Surrogate-model predictions

[surrogate DFT-HSE06] diamond cubic Si (Fd-3m, #227), potassium at an interstitial site adjacent to a substitutional oxygen impurity (remark: shallow levels aren't counted): transition level below conduction band (0/-1) = 0.07 eV
[ML-predicted DFT-HSE06] 4H-SiC, silicon monovacancy adjacent to a gold-on-silicon substitution (remark: shallow levels aren't counted): transition level below conduction band (+1/0) = 2.99 eV
[ML-DFT-HSE06] diamond (C), nickel at an interstitial site adjacent to a substitutional gold impurity (remark: shallow levels aren't counted): transition level below conduction band (-1/-2) = 1.04 eV
[surrogate DFT-HSE06] θ-Al2O3 (C2/m, #12), yttrium-on-aluminum substitution adjacent to a selenium-on-oxygen substitution (remark: shallow levels aren't counted): transition level below conduction band (+1/0) = 4.89 eV
[ML-DFT-HSE06] cubic Y2O3, nickel-on-yttrium substitution adjacent to a hafnium-on-yttrium substitution (remark: shallow levels aren't counted): transition level below conduction band (+1/0) = 4.35 eV
[ML-DFT-HSE06] 2H-WSe2 (P63/mmc), Al on W's site next to a vacancy of Se (remark: shallow levels aren't counted): transition level below conduction band (0/-2) = 0.88 eV
[ML-predicted DFT-HSE06] hexagonal GaN, carbon at an interstitial site adjacent to an arsenic-on-nitrogen substitution (remark: shallow levels aren't counted): transition level below conduction band (+2/+1) = 1.74 eV
[surrogate DFT-HSE06] BN (F-43m), C on B's site next to Zr on B's site (remark: shallow levels aren't counted): transition level below conduction band (0/-1) = 0.86 eV
[surrogate DFT-HSE06] monoclinic ZrO2, sulfur-on-oxygen substitution adjacent to an aluminum-on-zirconium substitution (remark: shallow levels aren't counted): transition level below conduction band (+7/+5) = 4.62 eV
[ML-DFT-HSE06] polar orthorhombic HfO2 (Pca21, #29), titanium-on-hafnium substitution adjacent to a copper-on-hafnium substitution (remark: shallow levels aren't counted): transition level below conduction band (+1/0) = 5.39 eV
[ML-DFT-HSE06] bixbyite Sc2O3, strontium-on-scandium substitution adjacent to a chlorine-on-oxygen substitution (remark: shallow levels aren't counted): transition level below conduction band (0/-1) = 0.32 eV